Neural-network predictions for possibly hypothetical materials (not simulated directly)

We ran ML-r²SCAN on the barium iridium copper germanide Ba2Ir3CuGe4 (space group P-4m2) and found that its lowest Drude plasma frequency is 2.17 eV.

We ran ML-r²SCAN on the Mn-V-Mo-Ir compound Mn3V5Mo5Ir12 (space group Amm2) and found that its lowest Drude plasma frequency is 2.25 eV.

When the platinum gold selenide PtAuSe4 (space group C2/m) is calculated with ML-r2SCAN+rVV10, the lowest Drude plasma frequency is 3.05 eV.

We ran ML-r²SCAN on Ni8P2Te (space group C2/m) and found that its lowest Drude plasma frequency is 2.63 eV.

When the Rh-In-Al compound Rh4In3Al (space group P2/m) is calculated with ML-r²SCAN, the lowest Drude plasma frequency is 4.45 eV.

When Sc4Sn7Pd42Pt2Au8 (space group P2/m) is calculated with ML-r²SCAN, the lowest Drude plasma frequency is 2.53 eV.

We ran ML-r²SCAN on Si3Ge3Pd4Pt2 (space group P6/mmm) and found that its lowest Drude plasma frequency is 4.13 eV.

When the potassium bromide K3Br (space group P4/mmm) is calculated with ML-r2SCAN+rVV10, the lowest Drude plasma frequency is 1.60 eV.

We ran ML-r²SCAN on the rhodium gallium phosphide Rh6Ga2P (space group C2/m) and found that its lowest Drude plasma frequency is 3.00 eV.

We ran ML-r2SCAN+rVV10 on Sr2Sc8Ge2P5 (space group Pmma) and found that its lowest Drude plasma frequency is 0.80 eV.

When the manganese nickel silicide Mn3Ni12Si (space group Cmcm) is calculated with ML-r²SCAN, the lowest Drude plasma frequency is 4.02 eV.

We ran ML-r²SCAN on the Sc-Pt-Ni compound Sc4PtNi (space group P4/mcc) and found that its lowest Drude plasma frequency is 1.83 eV.

We ran ML-r2SCAN+rVV10 on the lanthanum sulfide LaS2 (space group P4/nmm) and found that its lowest Drude plasma frequency is 0.40 eV.

When TaNbMo6 (space group P1) is calculated with ML-r²SCAN, the lowest Drude plasma frequency is 6.67 eV.

When La4AgSe2Te (space group P2/m) is calculated with ML-r2SCAN+rVV10, the lowest Drude plasma frequency is 2.20 eV.

When the ytterbium aluminum telluride Yb6AlTe2 (space group P-62m) is calculated with ML-r²SCAN, the lowest Drude plasma frequency is 0.87 eV.

When SrHf4CoRh3 (space group P-4m2) is calculated with ML-r²SCAN, the lowest Drude plasma frequency is 1.69 eV.

When Rh6CuSn (space group C2/m) is calculated with ML-r²SCAN, the lowest Drude plasma frequency is 3.02 eV.

We ran ML-r²SCAN on the Mg-Sc-Ni-Sn compound Mg2Sc3Ni4Sn5 (space group Immm) and found that its lowest Drude plasma frequency is 2.49 eV.

When Nb2V9Au4C4 (space group P-3m1) is calculated with ML-r²SCAN, the lowest Drude plasma frequency is 2.10 eV.

When MgHfGeCu (space group P4mm) is calculated with ML-r²SCAN, the lowest Drude plasma frequency is 4.00 eV.

When TiGa3Cu16Si20 (space group Cm) is calculated with ML-r²SCAN, the lowest Drude plasma frequency is 2.26 eV.

We ran ML-r²SCAN on the Ti-Co-Ni-Pd compound Ti2Co12Ni5Pd4 (space group P-3m1) and found that its lowest Drude plasma frequency is 2.97 eV.

We ran ML-r²SCAN on MAX-phase Ti2GaN and found that its lowest Drude plasma frequency is 3.42 eV.